Calculated results with some random noise added

Within approximate HSE, the lithium–vacancy complex ($\mathrm{Li_{Ga}}$–$\mathrm{Va_{O}}$) in beta-Ga$_2$O$_3$ (C2/m) is found to have an E$_b$ (Fermi level at the host's own trapped hole's level, positive if bound) of 0.33 eV.
Within approximate HSE, the vacancy–vacancy complex ($\mathrm{Va_{Si}}$–$\mathrm{Va_{Si}}$) in zinc blende SiC (remark: v_Si–v_Si(0) can rearrange into a lower defect; v_Si can rearrange into a lower defect) is found to have an E$_b$ (($\mathrm{Va_{Si}}$-$\mathrm{Va_{Si}}$)$^{×}$ from $\mathrm{Va_{Si}}^{×}$ + $\mathrm{Va_{Si}}^{×}$, positive if bound) of -0.04 eV.
The nitrogen–hydrogen complex ($\mathrm{N_{O}}$–$\mathrm{H_{i}}$) in cassiterite (SnO$_2$) was studied in approximate HSE (remark: N_O–H_i(+5) may not be converged; the host may rearrange around N_O–H_i(+5); N_O(+5) can rearrange into a lower defect; N_O(+5) may not be converged; the host may rearrange around N_O(+5)), where its E$_b$ (E$_F$ at the VBM, positive if bound) equals -1.39 eV.
Within approximate HSE, the iron–phosphorus complex ($\mathrm{Fe_{Ga}}$–$\mathrm{P_{N}}$) in GaN is found to have an E$_b$ (($\mathrm{Fe_{Ga}}$-$\mathrm{P_{N}}$)$^{•}$ from $\mathrm{Fe_{Ga}}^{×}$ + $\mathrm{P_{N}}^{•}$, positive if bound) of 0.76 eV.
Within approximate HSE, the indium–nickel complex ($\mathrm{In_{Si}}$–$\mathrm{Ni_{i}}$) in Si is found to have an E$_b$ (neutral pair from neutral constituents, positive if bound) of 0.49 eV.
Within approximate HSE, the cadmium–hydrogen complex ($\mathrm{Cd_{Ga}}$–$\mathrm{H_{i}}$) in GaP is found to have an E$_b$ (neutral pair from neutral constituents, positive if bound) of 2.13 eV.
The carbon–carbon complex ($\mathrm{C_{As}}$–$\mathrm{C_{As}}$) in GaAs was studied in approximate HSE, where its E$_b$ (neutral pair from neutral constituents, positive if bound) equals -0.27 eV.
Within approximate HSE, the sulfur–nitrogen complex ($\mathrm{S_{O}}$–$\mathrm{N_{i}}$) in monoclinic HfO$_2$ (remark: S_O–N_i(+3) can rearrange into a lower defect; S_O–N_i can rearrange into a lower defect; N_i can rearrange into a lower defect; a level of S_O–N_i may be missing) is found to have an E$_b$ (($\mathrm{S_{O}}$-$\mathrm{N_{i}}$)$^{•••}$ from $\mathrm{S_{O}}^{••}$ + $\mathrm{N_{i}}^{•}$, positive if bound) of 0.54 eV.
Within approximate HSE, the zinc–hydrogen complex ($\mathrm{Zn_{In}}$–$\mathrm{H_{i}}$) in InP is found to have an E$_b$ (neutral pair from neutral constituents, positive if bound) of 2.64 eV.
The fluorine–fluorine complex ($\mathrm{F_{O}}$–$\mathrm{F_{O}}$) in InGaZnO$_4$ (P2/m) (chemically ordered alloy) was studied in approximate HSE, where its E$_b$ (($\mathrm{F_{O}}$-$\mathrm{F_{O}}$)$^{••}$ from $\mathrm{F_{O}}^{•}$ + $\mathrm{F_{O}}^{•}$, positive if bound) equals -0.46 eV.
P on Si's site next to a vacancy of Si in zinc-blende SiGe (F-43m) (an ordered alloy) was studied in approximate HSE (remark: P_Si–v_Si(-2) can rearrange into a lower defect; P_Si–v_Si can rearrange into a lower defect; P_Si(+1) can rearrange into a lower defect), where its E$_b$ (($\mathrm{P_{Si}}$-$\mathrm{Va_{Si}}$)′′ from $\mathrm{P_{Si}}^{•}$ + $\mathrm{Va_{Si}}$′′′, positive if bound) equals 1.32 eV.
The chlorine–niobium complex ($\mathrm{Cl_{O}}$–$\mathrm{Nb_{Zr}}$) in monoclinic ZrO$_2$ was studied in approximate HSE, where its E$_b$ (($\mathrm{Cl_{O}}$-$\mathrm{Nb_{Zr}}$)$^{••}$ from $\mathrm{Cl_{O}}^{•}$ + $\mathrm{Nb_{Zr}}^{•}$, positive if bound) equals -0.29 eV.
Ga on Si's site next to S on O's site in alpha-quartz SiO2 (P3221) was studied in approximate HSE, where its E$_b$ (neutral pair from neutral constituents, positive if bound) equals 2.87 eV.
The chlorine–zirconium complex ($\mathrm{Cl_{O}}$–$\mathrm{Zr_{Al}}$) in corundum (Al$_2$O$_3$) was studied in approximate HSE (remark: Cl_O–Zr_Al(-1) has rearranged away from the named sites; the host may rearrange around Cl_O–Zr_Al(-1)), where its E$_b$ (($\mathrm{Cl_{O}}$-$\mathrm{Zr_{Al}}$)′ from $\mathrm{Cl_{O}}^{•}$ + $\mathrm{Zr_{Al}}$′ + e⁻, positive if bound) equals 1.66 eV.
Within approximate HSE, the germanium–zirconium complex ($\mathrm{Ge_{Y}}$–$\mathrm{Zr_{Y}}$) in bixbyite Y$_2$O$_3$ is found to have an E$_b$ (neutral pair from neutral constituents, positive if bound) of 3.12 eV.
The aluminum–hydrogen complex ($\mathrm{Al_{Ge}}$–$\mathrm{H_{i}}$) in Ge was studied in approximate HSE, where its E$_b$ (E$_F$ at the VBM, positive if bound) equals 0.51 eV.